Surrogate-model predictions

trigonal Ta2N (10-10)/monoclinic MoO2 (010) stack | ML-predicted r2SCAN+rVV10 | work of separation: 3 J/m²
hexagonal YSi2 (11-20)/hexagonal Tc (0001) stack | ML-predicted r2SCAN+rVV10 | work of separation: 3.6 J/m²
orthorhombic Sr2Ge (100)/monoclinic MgWO4 (010) stack | ML-predicted r2SCAN+rVV10 | work of separation: 0.9 J/m²
tetragonal NbP (001)/rhombohedral FeBO3 (10-14) stack | ML-predicted r2SCAN+rVV10 (remark: this method failed a lab check: work of separation) | work of separation: 2.7 J/m²
orthorhombic CuSe2 (010)/cubic RbBr (100) stack | ML-predicted r2SCAN+rVV10 (remark: this method failed a lab check: work of separation) | work of separation: 0.2 J/m²
rhombohedral Pt3Te4 (0001)/orthorhombic IrSi (011) stack | ML-predicted r2SCAN+rVV10 | work of separation: 1.1 J/m²
tetragonal CaZnF4 (101)/trigonal Pr2O2S (01-11) stack | ML-predicted r2SCAN+rVV10 | work of separation: 1.1 J/m²
cubic PbS (110)/rhombohedral RbTbS2 (10-14) stack | ML-predicted r2SCAN+rVV10 | work of separation: 0.5 J/m²
Pm-3m NiAl(110) on Pnma BaCu2Se2(101) | ML-predicted r2SCAN+rVV10 (remark: this method failed a lab check: work of separation) | work of separation: 1.5 J/m²
cubic MgAu (111)/cubic Mo (100) stack | ML-predicted r2SCAN+rVV10 | work of separation: 3 J/m²
Pm-3m NdZn(100) on P-62m Pd2Si(11-21) | ML-predicted r2SCAN+rVV10 | work of separation: 2.8 J/m²
orthorhombic Y3Ge4 (001)/orthorhombic Pd7Se4 (010) stack | ML-predicted r2SCAN+rVV10 | work of separation: 3.1 J/m²
I4/mmm NbGa3(112) on Fm-3m HoAs(100) | ML-predicted r2SCAN+rVV10 | work of separation: 1.5 J/m²
cubic TiN (100)/orthorhombic Na2PtO2 (011) stack | ML-predicted r2SCAN+rVV10 (remark: this method failed a lab check: work of separation) | work of separation: 0.8 J/m²
Si-terminated RuSi (111) with a Sb (0001) overlayer | ML-predicted r2SCAN+rVV10 (remark: this method has passed no lab check, and failed one on pairs that react) | work of separation: 0.8 J/m²
cubic MgPd (110)/cubic La2O3 (110) stack | ML-predicted r2SCAN+rVV10 (remark: this method failed a lab check: work of separation) | work of separation: 1.1 J/m²
tetragonal Ta2Ni (110)/cubic LiGa (111) stack | ML-predicted r2SCAN+rVV10 | work of separation: 3 J/m²
monoclinic CuAl (001)/cubic AgBr (100) stack | ML-predicted r2SCAN+rVV10 (remark: this method failed a lab check: work of separation) | work of separation: 1.4 J/m²
tetragonal YSi2 (103)/rhombohedral InGaZnO4 (11-20) stack | ML-predicted r2SCAN+rVV10 (remark: this method failed a lab check: work of separation) | work of separation: 1.5 J/m²
NiGe (210) with a Ti (0001) overlayer | ML-predicted r2SCAN+rVV10 (remark: this method has passed no lab check, and failed one on pairs that react) | work of separation: 3.8 J/m²
cubic HfMo2 (111)/cubic PaN (100) stack | ML-predicted r2SCAN+rVV10 | work of separation: 3.3 J/m²
tetragonal V3S (110)/cubic GaN (110) stack | ML-predicted r2SCAN+rVV10 (remark: this method failed a lab check: work of separation) | work of separation: 2.5 J/m²
cubic Rh2P (100)/monoclinic Gd3BiO3 (100) stack | ML-predicted r2SCAN+rVV10 (remark: this method failed a lab check: work of separation) | work of separation: 2.9 J/m²
hexagonal LaCu2 (0001)/cubic PbS (111) stack | ML-predicted r2SCAN+rVV10 (remark: this method failed a lab check: work of separation) | work of separation: 2 J/m²
P42/mnm FeF2(110) on F-43m InSb(110) | ML-predicted r2SCAN+rVV10 | work of separation: 0.9 J/m²
orthorhombic NdScO3 (101)/cubic NdN (100) stack | ML-predicted r2SCAN+rVV10 | work of separation: 1.4 J/m²
hexagonal LiPd (10-11)/hexagonal NbB2 (10-11) stack | ML-predicted r2SCAN+rVV10 | work of separation: 2.5 J/m²
monoclinic Co2Al9 (001)/hexagonal Ti (10-10) stack | ML-predicted r2SCAN+rVV10 | work of separation: 3.9 J/m²
P-62m Pt2Ge(10-11) on Fm-3m Rb2O(110) | ML-predicted r2SCAN+rVV10 (remark: this method failed a lab check: work of separation) | work of separation: 1.5 J/m²
tetragonal Mg2NF (101)/monoclinic V2O5 (001) stack | ML-predicted r2SCAN+rVV10 | work of separation: 0.8 J/m²
B-terminated TiB2 (0001) with a Sn (100) overlayer | ML-predicted r2SCAN+rVV10 (remark: this method has passed no lab check, and failed one on pairs that react) | work of separation: 2.2 J/m²
Fd-3m MgCu2(110) on P4/mbm Mo3B2(201) | ML-predicted r2SCAN+rVV10 | work of separation: 3.4 J/m²